Estimates, from a fitted model

For each compound: ML-estimated band gap E_g [eV]; ML-estimated thermal conductivity [W/(m K)]; ML-estimated Debye temperature θ_D [kelvins]; ML-estimated hardness [GPa]; ML-estimated melting point [K]
Ba0.03Cu0.97LiO4V, 2.20, 2.57, 501, 6.5, 1216
EuBeSiSe4 (Ama2, No. 40), 2.40, 1.55, 235, 2.76, 1337
CuZrN2, 1.41, 12.0, 462, 9.0, 1917
Ag1.94Li0.06O, 1.64, 1.67, 156, 1.37, 1028
Bi2Te2.98Se0.02 (R-3m), 0.18, 1.45, 161, 1.10, 858
LiLaTe2, 1.84, 1.35, 195, 1.57, 1496
H1.9Cl0.1 (P6_3/mmc, No. 194), 11.94, 3.13, 161, 0.467, 46.7
K3CuB5O10, 2.87, 3.45, 414, 6.2, 1114
Sr2TlCu0.92Hg0.08O5.24, 1.46, 1.88, 325, 4.87, 1462
FeSn2(AsO5)2, 2.54, 4.02, 398, 5.7, 1387
Cs2SnBr3Cl3, 3.52, 0.58, 121, 0.69, 773
Cs1.85Rb0.15SeO4, 5.28, 0.89, 187, 1.19, 946
CdFe2GeS4, 1.20, 1.48, 279, 2.37, 1214
La5Cu6.33S7O3.76Rh0.24, 1.89, 1.35, 306, 3.16, 1567
Rb2Sr(SeO3)2, 5.01, 1.15, 253, 1.83, 1066
Si4IrP4, 1.84, 12.6, 531, 12.8, 1650
Sn0.95Cu0.05Se2, 1.09, 3.13, 180, 1.45, 912
RbGd2S2O12, 5.97, 2.01, 326, 3.19, 1140
Cd1.5Sr0.5NF, 2.36, 2.51, 314, 4.04, 1388
Zn0.1Mn2.9O4, 2.18, 4.40, 491, 8.2, 1752
SrAg2GeSe4, 1.38, 0.51, 176, 1.50, 1119
YN0.97Sb0.03, 1.69, 8.9, 563, 14.6, 2864
H3Na0.25Li0.75O2 (Pbca, No. 61), 6.56, 1.71, 470, 1.28, 499
CrSiI2, 1.53, 2.00, 162, 1.85, 781